Estimates, from a fitted model

ML-estimated elastic constant c44 [GPa]
SbRu2: 73
Cl₅Cs₃Fe: 5.8
Li₀.₀₄Rb₀.₉₆: 1.5
Hf₂Ho₃Na₃O₁₄Zr₂: 68
Au₀.₉Co₀.₁ (space group No. 225): 45
Ca₂Ru₀.₉Bi₀.₁O₄: 58
Tl4Ta2O7: 13
Ir₂La₂O₇: 71
CdH₃Rb: 13
Ni₁₁Sc₉: 42
B₂GeMo₅ (space group No. 140): 160
B₂CCo₂Gd: 73
V0.6Cr0.4: 43
Al₂Ge₃Mn₃O₁₂ garnet: 90
Rh₀.₉₈Cu₀.₀₂: 180
CrMnNi (space group No. 225): 110